# Properties predicted by machine learning for real and hypothetical materials (not calculations)

ML-DFT-r2SCAN gives C28H24N6 (No. 2) an incompressibility of 10.9 GPa. ML-DFT-r2SCAN gives the K3Yb(PO4)2(0 0 1) surface (No. 12) (from the bulk band edges) an ionization potential (IP) of 4.91 eV. ML-DFT-r2SCAN predicts that TiNbTlInP2 (P-1) has a Drude plasma energy ħΩ_p of 2.94 eV. ML-r²SCAN+rVV10 gives BeSb2F12 (No. 1) an estimated bandgap of 5.43 eV. ML-r²SCAN+rVV10 predicts that NaGa5I6 (C2/m) (remark: without LO-TO splitting) has a highest Γ-point phonon frequency of 164 cm⁻¹. ML-DFT-HSE06 gives K2Ba5F12 (No. 1) an estimated bandgap of 7.84 eV. ML-DFT-r2SCAN gives the arsenic–aluminum anti-site defect pair in AlAs (No. 216) (charge: 0) a formation energy of a close antisite pair of 3.39 eV. ML-r²SCAN+rVV10 with HSE06 band edges predicts that the cubic CsH(100)/monoclinic Zn3Mo2O9(001) interface, fit 3 has an Ev(CsH) - Ev(Zn3Mo2O9) of 2.27 eV.